Machine-learning estimates for known or invented materials:

Within ML-HSE06, Ag3Au9S4F6 (R32) is found to have an estimated bandgap of 2.0 eV.
Within ML-r2SCAN+rVV10 with HSE06 band edges, I4/mmm Ba2HfS4(001) on P-4m2 CdZnTe2(001) [zincblende (100)] is found to have a VBO (Ba2HfS4 − CdZnTe2) of -1.3 eV.
orthorhombic K3BeHClF3 (Imm2, #44) was studied in ML-TASK, where its estimated bandgap equals 7.2 eV.
Within ML-r2SCAN, Hf2ZrIrCu2Al3 (R-3m) is found to have a shear elastic modulus of 79 GPa.
SrZn2As2(0001) covered by HoHg(111) was studied in ML-r2SCAN+rVV10 with HSE06 band edges (remark: this method failed a lab check; 4f levels left out), where its ΦBn equals 0.5 eV.
The (22-3) surface of KV5Te8 (Cm) was studied in ML-r2SCAN, where its adsorption energy E_ads of H at the r2SCAN level equals 0.3 eV.
Within ML-r2SCAN+U, rhombohedral Ba2CeN2 (R-3m, #166) is found to have a shear elastic modulus of 10 GPa.
Within an ML model of a learned potential, non-crystalline TeO2-MgO (molar ratio 55:45) is found to have a mass density ρm of 4.2 g cm⁻³.
Within ML-r2SCAN, a neutral tellurium monovacancy (VTe) in monoclinic KZnSbTe3 (P21/m, #11) (in the tellurium-rich limit) is found to have a formation energy E_f of 1.7 eV.
Within ML-r2SCAN, trigonal InZrTaO6 (P-31c, #163) (remark: without LO-TO splitting) is found to have a maximum zone-center phonon frequency (no LO-TO splitting) of 750 cm-1.
Within ML-r2SCAN+U, Ba3Mo4As9S2O36 (P-1) (remark: without LO-TO splitting) is found to have a maximum zone-center phonon frequency (no LO-TO splitting) of 1084 cm-1.
Within ML-r2SCAN, Sc3MgO (Cm) is found to have a bulk modulus B0 of 75 GPa.